formula, space group, theory, electronic permittivity
Ba3Te2Se, Immm, ML-HSE06 hybrid DFT, 5.09